Neural-network predictions for real and hypothetical materials

cubic manganese aluminum silver sulfide MnAlAg4S8 in F-43m / ML-DFT (r2SCAN) / formation energy -0.40 eV per atom
orthorhombic NiGeOS in Pbcm / ML-DFT (r2SCAN) / predicted energy band gap 0.77 eV
orthorhombic tantalum indium silicide Ta3InSi in Cmmm / ML-DFT (r2SCAN) / formation energy -0.24 eV per atom
orthorhombic Y3Ni2Sn2 intermetallic in Immm, (101) slab / ML-DFT (r2SCAN) / work function φ 3.42 eV
trigonal BiCoGa intermetallic in P3m1 / ML-r2SCAN, quasi-harmonic to first order / average linear CTE at room temperature (r2SCAN) 16.4 10⁻⁶/K
trigonal Sn(NO3)2(20-21) slab in P-3m1, from the bulk band edges / ML-r2SCAN+U / ionisation energy 7.46 eV
monoclinic GdScTe2Br2 in Cm / ML-r2SCAN+rVV10 / formation energy -1.75 eV per atom
tetragonal Ta15Ti5Si8As4(211) slab in I4/mcm / ML-DFT (r2SCAN) / work function φ 4.11 eV
InGaAs (In fraction 0.8125)/In0.1875Ga0.8125As0.75Sb0.25 heterostructure on a (110) In0.375Ga0.625As substrate / ML-HSE06 with spin–orbit coupling (remark: this method failed a lab check) / barrier height for electrons going from In0.8125Ga0.1875As to In0.1875Ga0.8125As0.75Sb0.25 0.28 eV
GaGe3Au4 in P4332 / ML-r2SCAN+rVV10 / bulk elastic modulus 97 GPa
orthorhombic Ba3NbBi8 intermetallic in Cmcm / ML-hybrid DFT (HSE06) / predicted energy band gap 0.00 eV
tetragonal Nd4Si2O7S3 in I41/amd / ML-DFT (r2SCAN) / elastic shear modulus 57 GPa